Surrogate-model predictions

Within surrogate hybrid DFT (HSE06), Lu on Hf's site next to Sr on Hf's site in HfO2 (Pca21) is found to have a binding energy (positive if they attract) (Fermi level at the host's own trapped hole's level) of 0.01 eV.